Surrogate-model predictions

According to ML-r2SCAN+rVV10, cubic Ba₃SnO(111)/cubic magnesium silicide (111) (remark: this method failed a lab check: work of separation) has a work of separation of 1.35 J/m².
At the ML-r2SCAN+rVV10 level, tetragonal Ta₂Ni(101)/tetragonal NbBO₄(110) (remark: this method failed a lab check: work of separation) shows a work of separation of 2.65 J/m².
At the ML-r2SCAN+rVV10 level, cubic mercury polonide (110)/monoclinic SrBi₂O₄(100) (remark: this method failed a lab check: work of separation) shows a work of separation of 0.4 J/m².
At the ML-r2SCAN+rVV10 level, tetragonal NbGa₃(001)/tetragonal tribarium silicate (001) (remark: this method failed a lab check: work of separation) shows a work of separation of 1.08 J/m².
At the ML-r2SCAN+rVV10 level, the molybdenum disilicide-type tungsten disilicide (101)–yttrium(0001) interface (remark: this method has passed no lab check, and failed one on pairs that react) shows a work of separation of 3.42 J/m².
At the ML-r2SCAN+rVV10 level, cubic LaPb₃(111)/cubic gold(100) shows a work of separation of 2.03 J/m².
According to ML-r2SCAN+rVV10, cubic Ti₃InN(100)/cubic scandium trialuminide (100) has a work of separation of 3.76 J/m².
At the ML-r2SCAN+rVV10 level, hexagonal ytterbium disilicide (10-11)/rhombohedral Pt₃Te₄(0001) shows a work of separation of 0.79 J/m².
According to ML-r2SCAN+rVV10, rhombohedral tellurium trioxide (0001)/rhombohedral lithium cobalt oxide (0001) has a work of separation of 2.18 J/m².
According to ML-r2SCAN+rVV10, P42/mnm CoGa3(001) on P4/nmm LaSF(001) (remark: this method failed a lab check: work of separation) has a work of separation of 1.15 J/m².
At the ML-r2SCAN+rVV10 level, cubic vanadium dihydride (110)/tungsten(110) (Pm-3n) shows a work of separation of 4.68 J/m².
According to ML-r2SCAN+rVV10, cubic palladium(111)/cubic platinum(100) has a work of separation of 3.84 J/m².